Machine-learning estimates, not calculations

* film of In(110) on LuPd(110): ML-estimated r2SCAN+rVV10 work of separation 1.94 J/m²
* film of Sn(100) on ScGe(010): ML-estimated r2SCAN+rVV10 work of separation 1.53 J/m²